As₁₇Ge₂₈Se₃₃Te₂₂ glass was studied in an ML model of a learned potential, where its density equals 4.65 g/cm³.
Si₀.₆₆Al₀.₃₄OxNy glass (N/(N+O) = 0.4) was studied in an ML model of a learned potential, where its density equals 2.75 g/cm³.
Within an ML model of a learned potential, Si₀.₆₈Mg₀.₃₂OxNy glass (N/(N+O) = 0.12) is found to have a density of 2.55 g/cm³.
Si₀.₆₄Ti₀.₃₆OxNy glass (N/(N+O) = 0.23) was studied in an ML model of a learned potential, where its density equals 2.96 g/cm³.